Machine-learning estimates, not calculations

1. α-Al2O3 in R-3c, C on O's site next to Li on Al's site: ML-estimated HSE06 binding energy (positive if they attract) (C_O(+2) + Li_Al(-2) → C_O–Li_Al(0)) 2.66 eV
2. ferroelectric orthorhombic HfO2, Be occupying one Hf site directly beside substitutional N on the O site: ML-HSE06 binding energy (Fermi level at the host's own trapped hole's level) 2.29 eV